Machine-learning estimates, not calculations

ML-predicted r²SCAN+rVV10 run on GaAs (110) on SrAgP (10-10) finished: ideal work of separation = 0.55 J m-2
ML-predicted r²SCAN+rVV10 run on Ti3B4 (001) on IrGe4 (10-11) finished: ideal work of separation = 2.99 J m-2
ML-predicted r²SCAN+rVV10 run on Mn2Au (001) on K2PdCl6 (100) (remark: this method failed a lab check: work of separation) finished: ideal work of separation = 1.76 J m-2
ML-predicted r²SCAN+rVV10 run on P-6m2 WN(10-10) on P42/mnm RuO2(101) finished: ideal work of separation = 2.08 J m-2
ML-predicted r²SCAN+rVV10 run on TaIr3 (111) on Pd3B (010) finished: ideal work of separation = 3.97 J m-2
ML-predicted r²SCAN+rVV10 run on Bi2Ir2O7 (100) on AuZn (100) finished: ideal work of separation = 2.7 J m-2
ML-predicted r²SCAN+rVV10 run on AlInAs2 (001) [zincblende (100)] on CsBr (110) finished: ideal work of separation = 0.37 J m-2
ML-predicted r²SCAN+rVV10 run on Ru4Si3 (001) on SrZn2P2 (10-11) (remark: this method failed a lab check: work of separation) finished: ideal work of separation = 1.73 J m-2
ML-predicted r²SCAN+rVV10 run on cubic TaN (100) on Cu2SnTe3 (010) finished: ideal work of separation = 0.99 J m-2
ML-predicted r²SCAN+rVV10 run on Ni (100) on MgAs4 (101) (remark: this method failed a lab check: work of separation) finished: ideal work of separation = 2.52 J m-2
ML-predicted r²SCAN+rVV10 run on YCu5 (10-10) on BaAgSb (10-10) (remark: this method failed a lab check: work of separation) finished: ideal work of separation = 1.17 J m-2
ML-predicted r²SCAN+rVV10 run on CrB (021) on KLaO2 (0001) (remark: this method failed a lab check: work of separation) finished: ideal work of separation = 0.68 J m-2
ML-predicted r²SCAN+rVV10 run on Ti3Se4 (11-20) on Ni3Si (100) finished: ideal work of separation = 2.15 J m-2
ML-predicted r²SCAN+rVV10 run on CuSe2 (010) on Rh (100) finished: ideal work of separation = 3.09 J m-2
ML-predicted r²SCAN+rVV10 run on P63/mmc C(0001) on Pm-3m FeRh(110) finished: ideal work of separation = 0.57 J m-2
ML-predicted r²SCAN+rVV10 run on Al (100) on SrMg (100) finished: ideal work of separation = 1.76 J m-2